Please note that all values here are machine-learned estimates of the indicated method's results, not actual calculations or measurements. Some random noise has been added.

At the ML-predicted HSE06 level, the pairwise binding energy for one N atom in place of a host O atom and a single Cu interstitial on neighbouring sites in GeO2 (P42/mnm) (remark: all defects neutral) is about 2.7 eV.
Note that the ML-predicted HSE06 trap binding energy (last interstitial only, all species neutral, positive if trapped) for the vacancy-dopant cluster Al3V in silicon after capturing one Nb atom in an interstitial position is about 2.4 eV.
Result for an interface holding F impurities at 1.1e15 cm⁻² between Nb(110) and HfO2(210) (polar orthorhombic hafnia structure) (remark: this method failed a lab check: a work of adhesion's change between two substrates), ML-predicted r2SCAN+rVV10 level, work of separation (relaxed separated slabs minus the joined interface, per unit area, with the impurity on its preferred side): 1.3 J/m2.
The incremental interstitial binding energy for Si (Fd-3m) containing O at an interstitial site attached to the vacancy-dopant cluster ZnV (remark: all defects neutral), according to ML-predicted HSE06, is 2.51 eV.
ML-predicted r2SCAN segregation energy per atom (most stable interface position minus a position inside the semiconductor) for the Er (hcp)/Si(001) heterointerface hosting an extra Cl atom between lattice sites (remark: an idealized interface): about -5.44 eV.
ML-predicted r2SCAN+rVV10 puts the interfacial work of separation for the Mo(110)/aluminium diboride-type ScB2(10-11) interface after the addition of an amount of B equivalent to 1/3 ML (remark: this method has passed no lab check, and failed one on pairs that react) at 4.39 J/m2.
Using ML-predicted r2SCAN, we find that the dopant segregation energy (best interface site relative to the semiconductor interior, negative if the interface is preferred) for an interstitial Cr atom at the Si(001) face beneath a layer of Ni2In3 (relaxed from COD 1538148) (remark: an idealized interface) is -1.2 eV.
If you need the interface segregation energy (referenced to the dopant inside the semiconductor, negative if the best interface site attracts it) for Bi on a host lattice site at the plane of contact between Rh2Ge and Si(001) (remark: an idealized interface), ML-predicted r2SCAN gives about -1.07 eV.
For a system consisting of one N atom in an interstitial position where Ni2Si meets SiGe(001) (remark: an idealized interface), the ML-predicted r2SCAN energy of segregation (dopant at the optimal interface site minus dopant in the semiconductor) is about -2.4 eV.
Note that the ML-predicted r2SCAN work of separation (relaxed, with the impurity staying on whichever surface gives the lower energy) for the In(101)/C49-type ZrSi2(001) junction incorporating Cr at 0.55 monolayer coverage (remark: not checked against measurements) is 1.7 J/m2.
